These calculated values have been blurred a little, so none is exact.

[approximate r2SCAN with hybrid band edges] The valence-band edge of 4H-SiC above that of Mg0.9Ga0.1O1.05 for amorphous Mg0.9Ga0.1O1.05 on 4H-SiC (remark: a learned potential made the glass) is about 2.39 eV.
We consider the Re/H-terminated diamond(110) contact (remark: this method failed its lab check), for which the approximate r2SCAN with HSE06 band edges p-type Schottky barrier is about 0.7 eV.
System: an a-Al0.6Sc0.4O1.29N0.14/GaN gate stack (remark: a learned potential made the glass); functional: approximate r2SCAN with hybrid band edges; valence-band edge of GaN above that of Al0.6Sc0.4O1.29N0.14: about 0.63 eV.
Density functional theory with approximate r2SCAN+rVV10 with HSE06 band edges puts the p-type Schottky barrier for P-421c Pd4Se(001) on I23 Bi12GeO20(100) (remark: this method failed a lab check: a barrier's change between two metals on one substrate) at 1.7 eV.
With approximate r2SCAN with HSE06 band edges, the p-type Schottky barrier for the RhBi/diamond(111) contact (remark: this method failed its lab check) is about 1.2 eV.
The p-type Schottky barrier for the Co2Si/Si(111) contact, with segregated Pt (remark: this method failed its lab check), according to approximate r2SCAN with HSE06 band edges, is about 0.53 eV.
